| Formula | Symmetry | Method | Estimated band gap [eV] |
|---|---|---|---|
| H<sub>27</sub>Se<sub>14</sub>S<sub>3</sub>I<sub>3</sub>N<sub>3</sub>O<sub>7</sub> | P-1 | ML-r2SCAN+rVV10 | 0.3 |